Compound; Functional; Remark; Schottky barrier height for electrons [eV]
Sc5Si3 on Si(001), with segregated Sn; ML-r²SCAN with HSE06 band edges; this method failed a lab check; 0.19
ScGe on a BeTe (001) substrate; ML-r²SCAN with HSE06 band edges; this method failed a lab check; 1.33
LaGa2 on an AlN (10-10) substrate; ML-r²SCAN with HSE06 band edges; this method failed a lab check; 2.50
V3Rh on AlP(110); ML-r²SCAN with HSE06 band edges; this method failed a lab check; 0.67